a LaCu2/AlN (10-10) Schottky junction was studied in ML-r²SCAN, where its interface energy E_int equals 1.34 J/m^2. a Co2Si/AlGaSb2 (001) Schottky junction was studied in ML-r²SCAN, where its interface energy E_int equals 1.31 J/m^2. a Mg2Cu/ZnS (001) Schottky junction was studied in ML-r²SCAN, where its interface energy E_int equals -0.51 J/m^2. Within ML-r²SCAN, V on diamond(001) is found to have an interface energy E_int of 2.54 J/m^2. a Zr3Cu4Si2/6H-SiC (000-1) Schottky junction was studied in ML-r²SCAN, where its interface energy E_int equals 1.01 J/m^2. Within ML-r²SCAN, ScPd on GaN(000-1) is found to have an interface energy E_int of 0.48 J/m^2. Within ML-r²SCAN, YRh5 on diamond(110) is found to have an interface energy E_int of 3.38 J/m^2. Within ML-r²SCAN, a ZrZn2/O-terminated diamond (001) Schottky junction is found to have an interface energy E_int of -4.54 J/m^2. Within ML-r²SCAN, a Tm/AlGaSb2 (001) Schottky junction is found to have an interface energy E_int of -2.05 J/m^2. an AuGa2/Si (111) Schottky junction, with interfacial P was studied in ML-r²SCAN, where its interface energy E_int equals 0.47 J/m^2. Within ML-r²SCAN, a LaB6/CdSe (000-1) Schottky junction is found to have an interface energy E_int of 0.28 J/m^2. a Zr3In/GaSb (001) Schottky junction was studied in ML-r²SCAN, where its interface energy E_int equals -0.03 J/m^2. Ti2AlC on InAlP2(110) was studied in ML-r²SCAN, where its interface energy E_int equals -0.04 J/m^2. Within ML-r²SCAN, a Re3B/InAlP2 (001) Schottky junction is found to have an interface energy E_int of 1.53 J/m^2. a CrB/Cd2SeTe (001) Schottky junction was studied in ML-r²SCAN, where its interface energy E_int equals 2.18 J/m^2. Within ML-r²SCAN, TiZn3 on ZnO(10-10) is found to have an interface energy E_int of -0.26 J/m^2. Within ML-r²SCAN, ScNiSi on CdSe(0001) is found to have an interface energy E_int of -0.47 J/m^2. a LaZn/AlGaAs2 (001) Schottky junction was studied in ML-r²SCAN, where its interface energy E_int equals -1.67 J/m^2. Within ML-r²SCAN, an ErGa3/BeTe (001) Schottky junction is found to have an interface energy E_int of -0.07 J/m^2. a CuAl2/Si (111) Schottky junction was studied in ML-r²SCAN, where its interface energy E_int equals 0.89 J/m^2. Within ML-r²SCAN, a Pt3Si/CdTe (110) Schottky junction is found to have an interface energy E_int of 0.77 J/m^2. a Be5Au/Cd2SeTe (110) Schottky junction was studied in ML-r²SCAN, where its interface energy E_int equals 0.73 J/m^2. a Tl/AlSb (110) Schottky junction was studied in ML-r²SCAN, where its interface energy E_int equals 0.56 J/m^2. a Ru2B3/ZnO (10-10) Schottky junction was studied in ML-r²SCAN, where its interface energy E_int equals 1.12 J/m^2. Within ML-r²SCAN, a HfGe2/SiGe (001) Schottky junction is found to have an interface energy E_int of 0.97 J/m^2. NbS on GaN(0001) was studied in ML-r²SCAN, where its interface energy E_int equals 0.95 J/m^2. Within ML-r²SCAN, NbB2 on GaP(001) is found to have an interface energy E_int of 1.14 J/m^2. Within ML-r²SCAN, a Ta5Si3/N-terminated diamond (111) Schottky junction is found to have an interface energy E_int of 5.07 J/m^2. a TaS2/GaN (000-1) Schottky junction was studied in ML-r²SCAN, where its interface energy E_int equals 0.87 J/m^2. Within ML-r²SCAN, a Ti3Cu4/AlN (0001) Schottky junction is found to have an interface energy E_int of 1.79 J/m^2. a ScGa3/AlP (001) Schottky junction was studied in ML-r²SCAN, where its interface energy E_int equals 0.45 J/m^2. a PdSn4/AlGaSb2 (001) Schottky junction was studied in ML-r²SCAN, where its interface energy E_int equals 0.43 J/m^2.